HfNbN2 (R-3m) / ML-PBEsol / shear modulus: 165 GPa
PtAu7(100) (Fm-3m, No. 225) / ML-r2SCAN / work function: 5.16 eV
Rb2Ag5In3 (C2/m) / ML-r2SCAN / formation energy: -0.09 eV/atom
CeAgO(AsO4) (C2/c, No. 15) / ML-r2SCAN / electron effective mass: 48 m_e
LaMg2TaN4 (Pm) / ML-r2SCAN / hole mass: 1.48 m_e
Ti3Ag2Ge3 (P4/mmm, No. 123) / ML-r2SCAN / shear modulus: 53 GPa
YZn3Sn2 (R-3m, No. 166) / ML-r2SCAN / plasma frequency: 5.27 eV
interface between TiSi2 and diamond(110) / ML-r2SCAN / interface energy: 3.48 J/m²
non-crystalline Ca38In13Ge11Te38 (at.%) / ML-r2SCAN with HSE06's shift (remark: a learned potential made the glass; this method failed a lab check) / predicted Tauc gap: 1.52 eV
TiNb5B4 (C2/m) / ML-r2SCAN / plasma frequency: 3.42 eV
ZnGa2Se4 (I-4), neutral Se vacancy, Se-rich / ML-r2SCAN+rVV10 / formation energy: 2.87 eV
TiSe on Cd2SeTe(001) / ML-r2SCAN with HSE06 band edges (remark: this method failed a lab check) / electron barrier: 0.07 eV
Nd2CuO4 (neodymium cuprate) (I4/mmm, No. 139), (102) face / ML-r2SCAN+U+rVV10 / surface energy: 1.34 J/m2
La2TiO5 (Pnma), La and Ti on each other's sites, charge: 0 / ML-r2SCAN / energy to exchange two nearby atoms: 3.14 eV
Ag5Te2Se2 (C2/m, No. 12) / ML-r2SCAN+rVV10 (remark: without LO-TO splitting) / highest zone-center phonon: 182 cm-1
La2CuAg (Amm2, No. 38) / ML-PBEsol + spin-orbit coupling / resistivity at 300 K: 69 μΩ cm
LaZr3N5(001) (Cmcm, No. 63) / ML-r2SCAN / ionization potential: 4.10 eV
Ca2TiSnSi2O10 (P-1, No. 2), substitutional lithium impurity at the calcium site, at the chemical potential limit most favorable to the defect / ML-r2SCAN with HSE06 band edges (remark: further charges may be stable) / formation energy with Fermi level in mid gap: 0.73 eV
P4/nmm LaSF(001) on Fm-3m KCl(100) / ML-r2SCAN+rVV10 with HSE06 band edges / valence offset (film less substrate): 1.46 eV
non-crystalline Al39Te15Se46 (at.%) / ML-r2SCAN with HSE06's shift (remark: a learned potential made the glass; this method failed a lab check) / predicted Tauc gap: 2.05 eV
Zr4PtB6 (P-6m2) / ML-r2SCAN, quasi-harmonic to first order / mean linear thermal expansion at 300 K by r2SCAN: 6.7 10⁻⁶/K
ZnPd3F8(110) (P-1, No. 2) / ML-r2SCAN+rVV10 / ionization potential: 6.87 eV
SrPd2Si2 (I4/mmm) / ML-r2SCAN / bulk modulus: 98 GPa
non-crystalline Hf74N16H10 (at.%, 2.235 g/cc) / ML-r2SCAN+rVV10 (remark: a learned potential made the glass) / formation energy: -0.52 eV/atom
Zn2GeSiP4 (I-4, No. 82) / ML-r2SCAN+rVV10 / predicted band gap: 1.35 eV
monolayer GeS on Ca2N / ML-r2SCAN+rVV10 / unrelaxed work of separation: 2.28 J/m²
BaHo2S4(100) (Pnma, No. 62), from the bulk band edges / ML-HSE06 (remark: 4f levels left out) / ionization potential: 4.84 eV
junction between In0.3125Ga0.6875Sb and In0.625Al0.1875Ga0.1875As0.875Sb0.125, pseudomorphic on GaSb(001) / ML-HSE06 + spin-orbit coupling (remark: this method failed a lab check) / hole barrier from the first layer into the second: 0.58 eV
CaHfGeO5 (C2/c) / ML-PBE0 (remark: without LO-TO splitting) / highest zone-center phonon: 877 cm-1
β-Al0.75In0.5Ga0.75O3/β-Ga2O3 on β-Al0.25Ga1.75O3(010) / an ML model of a dielectric-dependent hybrid + spin-orbit coupling (remark: this method failed a lab check) / electron barrier from the first layer into the second: 0.07 eV
Mn5GeO8 (C2, No. 5) / ML-r2SCAN+U / hole mass: 3.9 m_e
Ca4PoSe3 (R-3m, No. 166) / ML-r2SCAN+rVV10 / formation energy: -2.11 eV/atom